These notes report only estimates from a machine-learned model of what the named methods would give, not calculations or measurements. Some random noise has been added.

The surrogate HSE number for the binding energy Eb for neutral pair from neutral constituents (energy cost of separating the pair) of a Cl–Pd defect pair (Clᵢ–Pdᵢ) in anatase TiO₂ is 3.06 eV.
The surrogate HSE functional places the binding energy (positive if they attract) (between neutral defects) for Y on Si's site next to interstitial H in zinc-blende SiGe (F-43m, an ordered alloy) at 2.39 eV.
At the surrogate HSE level, the binding energy Eb for neutral pair from neutral constituents (positive = bound) for the carbon interstitial next to the titanium interstitial (C_i–Ti_i) in zinc-blende GaAs (#216) is about 2.61 eV.
At the surrogate HSE level, the binding energy (neutral pair relative to its separate neutral parts, positive if bound) for a single niobium atom replacing Mo with germanium at a site normally held by Mo as its nearest neighbour in single-layer MoSe2 is about 0.52 eV.
When nitrogen at an interstitial site adjacent to zirconium at an interstitial site in cubic ZnTe is treated with surrogate HSE, the binding energy (> 0 is attractive) for neutral pair from neutral constituents is 3.49 eV.
Estimated trap binding energy (last interstitial only, all species neutral, positive if trapped) for the fluorine interstitial added to a vacancy whose nearest neighbours include three S in diamond cubic Si (surrogate HSE): about 3.5 eV.
In this work, the interface segregation energy (lowest-energy interface site minus semiconductor bulk site) for indium occupying one Si site at the interface that SiGe(001) forms with Au (remark: an idealized interface) at the surrogate r²SCAN level is -1.1 eV.
Surrogate r2SCAN+rVV10 puts the relaxed work of separation (impurity left on the energetically preferred surface) for Pb(111) on MgF2(110) with oxygen at 1.29 monolayer coverage between them (remark: this method failed a lab check: a work of adhesion's change between two substrates) at 0.5 J/m^2.
At the surrogate HSE level, the total cluster binding energy for a vacancy whose nearest neighbours include four Zn in diamond-cubic Ge (Fd-3m) (remark: all defects neutral) is 3.6 eV.
The surrogate r²SCAN number for the dopant segregation energy of Be on SiGe(001) with one tantalum atom in an interstitial position at the interface (remark: an idealized interface) is -2.5 eV.
